Rough figures, taken from calculations and perturbed at random

Crystal; Symmetry; Case; Method; Remark; Em along [0 0 1] [eV]
HfO2; Pca21; Al migration by the interstitial mechanism, polar orthorhombic, charge +3; approximate hybrid DFT (HSE06); 1 of the search's elastic bands or relaxations gave no result, which could hide a lower path; 1.9